Estimated by a model fitted to DFT

According to ML-predicted r2SCAN+rVV10, TiSi₂(111) (Fddd) deposited on SiTe₂(01-11) has a work of separation of 1.1 J/m².
According to ML-predicted r2SCAN+rVV10, TiS₃(10-1) deposited on CaF₂(111) has a work of separation of 0.3 J/m².
At the ML-predicted r2SCAN+rVV10 level, YPt₂(111) deposited on TlI(001) (remark: this method failed a lab check: work of separation) shows a work of separation of 1.1 J/m².
According to ML-predicted r2SCAN+rVV10, Nb₃Al₂C(100) deposited on YB₄(001) has a work of separation of 4 J/m².
According to ML-predicted r2SCAN+rVV10, NbB₂(10-11) deposited on TaRu(101) has a work of separation of 4.3 J/m².
At the ML-predicted r2SCAN+rVV10 level, Mo(100) deposited on monoclinic MoTe₂(001) shows a work of separation of 2.1 J/m².
According to ML-predicted r2SCAN+rVV10, PdHg(101) deposited on Ba₂PbO₄(112) (remark: this method failed a lab check: work of separation) has a work of separation of 0.8 J/m².
At the ML-predicted r2SCAN+rVV10 level, I4/mcm Ir3Si(110) on I41/a BaMoO4(112) (remark: this method failed a lab check: work of separation) shows a work of separation of 1.2 J/m².
At the ML-predicted r2SCAN+rVV10 level, Nb₃B₄(001) deposited on cubic ZnS(110) (remark: this method failed a lab check: work of separation) shows a work of separation of 2.2 J/m².
At the ML-predicted r2SCAN+rVV10 level, Im-3m Nb(110) on C2/m TaTe2(20-1) shows a work of separation of 1.8 J/m².
At the ML-predicted r2SCAN+rVV10 level, Ir(100) deposited on V₅Si₃(110) shows a work of separation of 6.1 J/m².
According to ML-predicted r2SCAN+rVV10, Sn(100) deposited on LaCuOS(001) (remark: this method failed a lab check: work of separation) has a work of separation of 1.3 J/m².
At the ML-predicted r2SCAN+rVV10 level, the Al₃Sc(111)–Mo₂N(001) interface (remark: this method has passed no lab check, and failed one on pairs that react) shows a work of separation of 3.1 J/m².
At the ML-predicted r2SCAN+rVV10 level, the RuAl(110)–Ti-terminated Ti₂AlN(0001) interface (remark: this method has passed no lab check, and failed one on pairs that react) shows a work of separation of 5.4 J/m².
According to ML-predicted r2SCAN+rVV10, TiO(20-1) deposited on Ni₃S₂(10-11) has a work of separation of 2.2 J/m².
At the ML-predicted r2SCAN+rVV10 level, Ta₅B₆(010) deposited on MgB₂(0001) shows a work of separation of 5.4 J/m².
At the ML-predicted r2SCAN+rVV10 level, Al(111) on MgWO4(010) (wolframite structure) (remark: this method failed a lab check: a work of adhesion's change between two substrates) shows a work of separation of 0.6 J/m².
At the ML-predicted r2SCAN+rVV10 level, P63/mmc Sr(0001) on R-3m YOF(0001) (remark: this method failed a lab check: work of separation) shows a work of separation of 0.5 J/m².
According to ML-predicted r2SCAN+rVV10, the Na(110)–La-terminated La₂SiO₅(010) interface (remark: this method failed a lab check: a work of adhesion's change between two substrates) has a work of separation of 0.5 J/m².
According to ML-predicted r2SCAN+rVV10, ZrN(100) deposited on HgI₂(001) (remark: this method failed a lab check: work of separation) has a work of separation of 0.9 J/m².
At the ML-predicted r2SCAN+rVV10 level, A15 W(111) deposited on Sb₂Te₃(0001) (remark: this method failed a lab check: work of separation) shows a work of separation of 3 J/m².
At the ML-predicted r2SCAN+rVV10 level, LaSe(100) deposited on LiTl(100) shows a work of separation of 1 J/m².
According to ML-predicted r2SCAN+rVV10, P63/mmc Er(10-11) on P63/mmc Mo2GaC(0001) has a work of separation of 3.9 J/m².
At the ML-predicted r2SCAN+rVV10 level, hexagonal Co(0001) deposited on SnTe(100) (remark: this method failed a lab check: work of separation) shows a work of separation of 2 J/m².